Predictions of a model fitted to DFT for real and hypothetical materials.

Within ML-r²SCAN, non-crystalline Zr$_{0.53}$Sr$_{0.39}$Y$_{0.08}$O$_{1.57}$ (remark: a learned potential made the glass) is found to have a static relative permittivity ε$_{r}$ of 17.8.
non-crystalline In$_{0.44}$Sn$_{0.21}$Al$_{0.21}$Ge$_{0.14}$O$_{1.675}$ was studied in ML-r²SCAN (remark: a learned potential made the glass), where its static relative permittivity ε$_{r}$ equals 13.3.
non-crystalline Ge$_{0.43}$Hf$_{0.29}$Ti$_{0.28}$O$_{2}$ was studied in ML-r²SCAN (remark: a learned potential made the glass), where its static relative permittivity ε$_{r}$ equals 13.4.
non-crystalline In$_{0.63}$Zn$_{0.34}$Ge$_{0.03}$O$_{1.345}$ was studied in ML-r²SCAN (remark: a learned potential made the glass), where its static relative permittivity ε$_{r}$ equals 15.0.